These calculated values have been blurred a little, so none is exact

formula & symmetry & case & functional & remark & result \\
\hline
alpha-quartz SiO2 & - & nearest-neighbour configuration of the Mg_Si substitutional defect and the B-on-Si substitution & approximate HSE06 & - & complex binding energy, B_Si(-1) + Mg_Si(-1) → B_Si–Mg_Si(-2) 0.34 eV \\
monoclinic Ga2O3 & - & iron replacing a gallium atom paired with zirconium replacing a gallium atom & approximate HSE06 & - & binding energy (Fermi level at the conduction band's bottom) 0.06 eV \\
hafnon (HfSiO4) & - & nearest-neighbor pair of the silicon vacancy and substitutional fluorine on the oxygen sublattice & approximate HSE06 & F_O–v_Si can rearrange into a lower defect; v_Si(-4) may not be converged; v_Si can rearrange into a lower defect & equilibrium binding energy at mid-gap 3.36 eV \\
corundum (Al2O3) & - & C substituting for O with Mg occupying one Al site as its nearest neighbour & approximate HSE06 & the host may rearrange around C_O–Mg_Al(+3); C_O(+4) may not be converged & binding energy of the +3 complex 2.28 eV \\
monoclinic HfO2 & P21/c & nearest-neighbor pair of tin on the hafnium site and nitrogen at an oxygen site & approximate HSE06 & - & charge-neutral pair binding energy 0.53 eV \\
monoclinic ZrO2 & - & Cl_O substitution paired with a F_i interstitial & approximate HSE06 & the host may rearrange around F_i(0); F_i can rearrange into a lower defect & charge-neutral pair binding energy 4.57 eV \\
diamond cubic Si & Fd-3m & Co_i interstitial beside germanium replacing a silicon atom & approximate HSE06 & - & binding energy (positive if they attract) (Fermi level at the conduction band's bottom) -0.06 eV \\
rutile TiO2 & P42/mnm & F replacing an O atom next to a V_Ti vacancy & approximate HSE06 & sensitive to the host's soft mode; the host may rearrange around F_O–v_Ti(+1); F_O–v_Ti can rearrange into a lower defect; the host may rearrange around v_Ti(0) & binding energy of the complex formed via F_O(+1) + v_Ti(0) → F_O–v_Ti(+1) 0.5 eV \\
zinc-blende GaAs & - & Si at a site normally held by As immediately neighbouring the Si-on-Ga substitution & approximate HSE06 & - & binding energy with pair and constituents neutral 2.26 eV \\
alpha-GaN & - & vacancy on the Ga sublattice immediately neighbouring the Sc-on-Ga substitution & approximate HSE06 & Sc_Ga–v_Ga can rearrange into a lower defect & binding energy for all-neutral constituents 0.06 eV \\
fluorite CaF2 & - & complex of a single La atom replacing Ca and Y substituting for Ca at nearest-neighbour separation & approximate HSE06 & the host may rearrange around La_Ca–Y_Ca(-1); the host may rearrange around Y_Ca(-1) & binding energy (positive if they attract) (La_Ca(0) + Y_Ca(-1) → La_Ca–Y_Ca(-1)) 1.02 eV \\
diamond-cubic Ge & Fd-3m & As on Ge's site next to Sb on Ge's site & approximate HSE06 & - & fixed-charge binding energy (q = 0) 0.21 eV \\